Estimated by a model fitted to DFT

At the ML-predicted r²SCAN+rVV10 level, cubic LaPb₃(110) on hexagonal NbN(101̄0) shows an ideal work of separation of 1.54 J/m^2.
At the ML-predicted r²SCAN+rVV10 level, monoclinic Al₂O₃(100) on orthorhombic CoAsS(100) shows an ideal work of separation of 0.45 J/m^2.
According to ML-predicted r²SCAN+rVV10, cubic Nb₃Ge(111) on fcc Al(111) has an ideal work of separation of 3.33 J/m^2.
According to ML-predicted r²SCAN+rVV10, cubic MgAu(110) on cubic TiIr₃(110) has an ideal work of separation of 3.35 J/m^2.
At the ML-predicted r²SCAN+rVV10 level, Pm-3m NbRh3(111) on Fd-3m HfW2(111) shows an ideal work of separation of 5.65 J/m^2.
According to ML-predicted r²SCAN+rVV10, Cu(111) on NbN(001) (rock salt structure) (remark: this method has passed no lab check, and failed one on pairs that react) has an ideal work of separation of 2.11 J/m^2.
According to ML-predicted r²SCAN+rVV10, cubic InSb(110) on cubic CoO(100) has an ideal work of separation of 0.6 J/m^2.
According to ML-predicted r²SCAN+rVV10, bcc W(100) on hexagonal MoTe₂(0001) (remark: this method failed a lab check: work of separation) has an ideal work of separation of 1.79 J/m^2.
At the ML-predicted r²SCAN+rVV10 level, P63/mmc Ti3SiC2(0001) on Fm-3m ZrB12(111) shows an ideal work of separation of 8.38 J/m^2.
At the ML-predicted r²SCAN+rVV10 level, cubic LuPd(100) on tetragonal FePt(001) shows an ideal work of separation of 3.74 J/m^2.
According to ML-predicted r²SCAN+rVV10, Pnma PdGe(011) on P42/mnm MoO2(101) has an ideal work of separation of 1.46 J/m^2.
According to ML-predicted r²SCAN+rVV10, tetragonal Ba₂PbO₄(110) on tetragonal CdGeAs₂(101) has an ideal work of separation of 0.66 J/m^2.